Estimates for ideal, clean interfaces

Compound  Method  Remark  Work of separation W_sep [J/m²]
cubic RuAl(110)/orthorhombic YFeO3(100) interface  ML-estimated r2SCAN+rVV10  this method failed a lab check: work of separation  2.35